Within ML-DFT-r2SCAN, Ce1 In1 Pd1 in P6̄2m is found to have an interband ε2 (2 eV) of 18.